* La₃GdAl₃FeO₁₂ (space group Fmm2, no. 42): ML-DFT-r2SCAN shear modulus 112 GPa